# Learned estimates of DFT results for materials that may not exist

Task: estimate the ML-DFT (r2SCAN) result for Fe3Ge5As2P8 (Immm).
Answer: bulk modulus B 119 GPa

Q: What does ML-DFT (r2SCAN) give for Ag3HgAsO4Te (P213)?
A: The me* is 0.238 m_0.

Q: What does ML-r2SCAN, quasi-harmonic to first order give for Sr2ZrO4 (I4/mmm)?
A: The average linear CTE at 300 K (r2SCAN) is 10.5 10⁻⁶/K.

Q: What does ML-r2SCAN+rVV10 give for the WMgSrBaO6 (331) surface (F-43m)?
A: The surface energy σ is 1.47 J m⁻².

Task: estimate the ML-r2SCAN+rVV10 result for cubic CoSi2 (110) on orthorhombic Sr2SnS4 (100), lattice match 2 (remark: this method failed a lab check).
Answer: work of separation 0.81 J m⁻²

Task: estimate the ML-r2SCAN+rVV10 result for In60Si40 glass (remark: a learned potential made the glass).
Answer: elastic modulus 55 GPa

Task: estimate the ML-r2SCAN+rVV10 result for C4H2F2N2O3 (P212121).
Answer: hole effective mass 13.5 m_0

Q: What does ML-r2SCAN+rVV10 give for C21H18Si (P-1)?
A: The estimated energy gap is 3.20 eV.